These calculated values have been blurred a little, so none is exact.

What does approximate r²SCAN give for the donor level (0/1+) above E_v of N on P's site next to O on P's site in zinc-blende GaP (F-43m)? 1.04 eV.
Next is the (V_Zr + H_i) complex in ordered Hf0.5Zr0.5O2 (Pc, monoclinic, alloy in an ordered configuration) (remark: the host may rearrange around v_Zr–H_i(+2); a lower state of v_Zr–H_i(+2) may be missing; the host may rearrange around v_Zr–H_i(+1)), where approximate r²SCAN puts the double donor level (1+/2+) above E_v at 0.07 eV.
The approximate r²SCAN result for the transition level (0/2+) above E_v of the (H_i + H_i) complex in ordered Hf0.5Zr0.5O2 (Pc, monoclinic, alloy in an ordered configuration) is 2.9 eV.
This section concerns Ta on Sn's site next to a vacancy of Sn in rutile SnO2 (P42/mnm) (remark: the host may rearrange around Ta_Sn–v_Sn(0); Ta_Sn–v_Sn can rearrange into a lower defect), whose transition level (2−/0) above E_v in approximate r²SCAN is 0.8 eV.
